Estimates for ideal, clean interfaces

CoSn2(110) on a Pb(111) substrate by surrogate r²SCAN+rVV10 => work of separation per unit area 1.42 J/m^2
Sn(100) on an α-MoB-structured MoB(112) substrate by surrogate r²SCAN+rVV10 (remark: this method has passed no lab check, and failed one on pairs that react) => interface separation energy 1.94 J/m^2
Ti5Si4(100) on a LaPb3(111) substrate by surrogate r²SCAN+rVV10 => work of separation per unit area 2.04 J/m^2
rhombohedral Ga2O3(10-11) on a TlI(010) substrate by surrogate r²SCAN+rVV10 => work of separation per unit area 0.5 J/m^2
F-43m ZnTe(110) on Pmmm KAuO2(010) by surrogate r²SCAN+rVV10 => work of separation per unit area 0.27 J/m^2
Co2FeAl(110) on a MoB(001) substrate by surrogate r²SCAN+rVV10 => work of separation per unit area 5.07 J/m^2
I-4 InPS4(100) on R-3m KNdTe2(10-11) by surrogate r²SCAN+rVV10 => work of separation per unit area 0.45 J/m^2
Pnma Ir3Si4(100) on Pm-3m ScPt3(100) by surrogate r²SCAN+rVV10 => work of separation per unit area 4.4 J/m^2
Mo5Si3(100) on an AlF3(01-12) substrate by surrogate r²SCAN+rVV10 (remark: this method failed a lab check: work of separation) => work of separation per unit area 0.59 J/m^2
Fd-3m C(100) on C2/m In2Ge2O7(010) by surrogate r²SCAN+rVV10 => work of separation per unit area 0.9 J/m^2
TbZn(111) on a FeNi3(111) substrate by surrogate r²SCAN+rVV10 => work of separation per unit area 3.41 J/m^2
Pnma FeB(210) on P-6m2 MoP(10-11) by surrogate r²SCAN+rVV10 => work of separation per unit area 3.35 J/m^2
Ru7B3(10-10) on a Ni2Si(100) substrate by surrogate r²SCAN+rVV10 => work of separation per unit area 4.36 J/m^2
PtSn(10-10) on a PtSe2(0001) substrate by surrogate r²SCAN+rVV10 => work of separation per unit area 0.62 J/m^2
CuSbS2(001) on a TlBr(100) substrate by surrogate r²SCAN+rVV10 => work of separation per unit area 0.33 J/m^2
CoSn(20-21) on a WC(10-11) substrate by surrogate r²SCAN+rVV10 => work of separation per unit area 3.33 J/m^2
Fm-3m Co(111) on Fm-3m NdSe(100) by surrogate r²SCAN+rVV10 => work of separation per unit area 2.15 J/m^2
YCu5(10-10) on a ScSi(001) substrate by surrogate r²SCAN+rVV10 => work of separation per unit area 2.61 J/m^2
SrO(100) on a K2PdCl4(001) substrate by surrogate r²SCAN+rVV10 => work of separation per unit area 0.46 J/m^2
Cr(110) on a CuAl2-structured W2B(101) substrate by surrogate r²SCAN+rVV10 (remark: this method has passed no lab check, and failed one on pairs that react) => interface separation energy 4.59 J/m^2
SrZn2P2(0001) on a BaH2(001) substrate by surrogate r²SCAN+rVV10 => work of separation per unit area 1.45 J/m^2
LaCu2(10-10) on an Au(111) substrate by surrogate r²SCAN+rVV10 => work of separation per unit area 2.72 J/m^2
P42/n Hf3Ge(100) on P63/mmc Ti(0001) by surrogate r²SCAN+rVV10 => work of separation per unit area 3.89 J/m^2
WSi2(001) on a Mo(110) substrate by surrogate r²SCAN+rVV10 => work of separation per unit area 4.76 J/m^2